Machine-learning estimates, not calculations

Crystal & Symmetry & System & Method & Remark & Result \\
\hline
quartz (SiO2) & P3221 & interstitial Be atom next to the Sn_Si substitutional defect & estimated HSE06 & shallow levels aren't counted & ε(+2/+1) measured down from the conduction band edge 4.55 eV \\
4H-SiC & - & S on C's site next to Te on Si's site & estimated HSE06 & shallow levels aren't counted & energy of the +2/+1 transition below the conduction band bottom 0.89 eV \\
baddeleyite (ZrO2) & - & substitutional S on the O sublattice beside a Cl_O substitution & ML-estimated HSE06 & shallow levels aren't counted & 0/-1 transition level relative to the CBM (downward) 0.24 eV \\
InGaZnO4 & P2/m & substitutional Si on the In site immediately neighbouring one P atom in place of a host Zn atom, an ordered alloy & ML-estimated HSE06 & shallow levels aren't counted & charge transition level (+4/+2) below the conduction band minimum 0.85 eV \\
m-HfO2 & - & Mg_Hf-Co_i complex & ML-HSE06 & shallow levels aren't counted & transition level below conduction band (0/-1) 2.25 eV \\
alpha-Al2O3 & R-3c & empty O lattice site adjacent to the Be_Al substitutional defect & ML-estimated HSE06 & shallow levels aren't counted & transition level below conduction band (+1/0) 3.73 eV \\
β-Ga2O3 & C2/m & nearest-neighbor pair of Mg at a Ga site and Cd replacing a Ga atom & surrogate HSE06 & shallow levels aren't counted & ε(-1/-2) measured down from the conduction band edge 2.67 eV \\